Neural-network predictions for materials that may not exist

ML-DFT (r2SCAN) gives melt-quenched amorphous aluminum zirconium lanthanum oxide (Al0.49Zr0.38La0.13O1.69) (remark: a learned potential made the glass) a static dielectric constant of 16.7.

ML-DFT (r2SCAN) gives melt-quenched amorphous indium aluminum tungsten oxide (In0.75Al0.15W0.1O1.65) (remark: a learned potential made the glass) a static dielectric constant of 15.9.